Machine-learning estimates for known or invented materials (not first-principles results):

At the ML-r2SCAN+rVV10 level, the (102) surface of Pd5Te3 (P21) shows a work function of 4.8 eV.
According to ML-r2SCAN, the intermetallic Y8VW7 (100) surface (P-1) has a work function of 2.9 eV.